Estimated by a model fitted to DFT

Task: estimate the ML-estimated r2SCAN+rVV10 result for ScAl<sub>3</sub> (110)/CaS (100) (remark: this method failed a lab check: work of separation).
Answer: work of separation 0.93 J/m²

Q: What does ML-estimated r2SCAN+rVV10 give for TiAlN<sub>2</sub> (110) [rock salt (100)]/ScPtSb (100) (remark: this method failed a lab check: work of separation)?
A: The work of separation is 1.34 J/m².

Q: What does ML-estimated r2SCAN+rVV10 give for In(101) on YPO4(100) (zircon structure) (remark: this method failed a lab check: a work of adhesion's change between two substrates)?
A: The work of separation is 0.47 J/m².

Task: estimate the ML-estimated r2SCAN+rVV10 result for NbIr (100)/CoSi<sub>2</sub> (111).
Answer: work of separation 4.32 J/m²

Task: estimate the ML-estimated r2SCAN+rVV10 result for P63/mcm Ti5Si3(10-10) on Fm-3m ZrO2(110) (remark: this method failed a lab check: work of separation).
Answer: work of separation 2.93 J/m²

Task: estimate the ML-estimated r2SCAN+rVV10 result for Pt (111)/NbIr<sub>3</sub> (111).
Answer: work of separation 5.27 J/m²

Q: What does ML-estimated r2SCAN+rVV10 give for Cmcm ScGe2(010) on Pm-3m NdCd(111)?
A: The work of separation is 2.37 J/m².

Q: What does ML-estimated r2SCAN+rVV10 give for Os (0001) on top of Co2Si-type Ni<sub>2</sub>Si (100) (remark: this method has passed no lab check, and failed one on pairs that react)?
A: The work of separation is 4.42 J/m².

Task: estimate the ML-estimated r2SCAN+rVV10 result for Cd (0001)/NaYS<sub>2</sub> (10-14) (remark: this method failed a lab check: work of separation).
Answer: work of separation 0.51 J/m²

Q: What does ML-estimated r2SCAN+rVV10 give for Zr<sub>5</sub>Te<sub>6</sub> (11-20)/Mn<sub>5</sub>Ge<sub>3</sub> (10-10)?
A: The work of separation is 1.7 J/m².

Q: What does ML-estimated r2SCAN+rVV10 give for PrMg (100)/SnSe<sub>2</sub> (0001) (remark: this method failed a lab check: work of separation)?
A: The work of separation is 3.26 J/m².

Task: estimate the ML-estimated r2SCAN+rVV10 result for Ga (010) on top of anti-CdI2-type Ta<sub>2</sub>C (0001) (remark: this method has passed no lab check, and failed one on pairs that react).
Answer: work of separation 3.87 J/m²